Predictions of a model fitted to DFT for known or invented materials:

NbN(100)/1L-ZrSe₂ junction by ML-r2SCAN+rVV10 with HSE06 band edges (remark: this method failed a lab check) => electron barrier 0.2 eV
InGaP₂(110) covered by PdH by ML-r2SCAN with HSE06 band edges (remark: this method failed a lab check) => electron barrier 0.9 eV
a-Sb₀.₄₇Se₀.₃₁Ge₀.₂₂ by ML-r2SCAN+rVV10 (remark: a learned potential made the glass) => Young's modulus 30 GPa
cesium iodide (space group P4₁2₁2, #92) by ML-r2SCAN and r2SCAN+rVV10 => electronic permittivity 2.9
cadmium telluride (space group F4̄3m, #216) by ML-r2SCAN+rVV10 => mean linear thermal expansion at 300 K 4 ppm/K
Sb2BiO4 (space group Fdd2) by ML-HSE => electronic permittivity 6.2
BaCd2P2 (space group P-3m1), Cd vacancy, in the growth that favours it most by ML-r2SCAN+rVV10 with HSE06 band edges (remark: further charges may be stable) => formation energy with Fermi level in mid gap 1.3 eV
Ac2O3 (space group P2/m) by ML-r²SCAN (remark: without LO-TO splitting) => highest zone-center phonon 499 cm-1
Ca₃TiN₃ (space group Cmcm, #63), (010) facet by ML-r2SCAN+rVV10 => ionization potential 2.2 eV
Ca₂ScNbGe₂O₁₀ (space group P1̄, #2) by ML-PBE0 => static dielectric constant 19
a-S₀.₇₇Si₀.₁₈Ag₀.₀₅ by ML-r2SCAN+rVV10 (remark: a learned potential made the glass) => density 2.3 g/cm³
2L-CdAlCl₄ by ML-r2SCAN+rVV10 (remark: this method failed a lab check) => work of separation 0.17 J/m²
Mg₅Zn₆ (space group Cmmm, #65) by ML-GGA-PBEsol => formation energy -0.1 eV/atom
NaSmSe2 (space group I41/amd) by ML-r2SCAN+rVV10 => shear modulus 31 GPa
a-K₀.₃₉B₀.₃₁Si₀.₃O₁.₂₆ by ML-r2SCAN+rVV10 (remark: a learned potential made the glass) => formation energy -2.6 eV/atom
amorphous Pb89Hf11 oxide by ML-r2SCAN+rVV10 (remark: a learned potential made the glass) => formation energy -1.6 eV/atom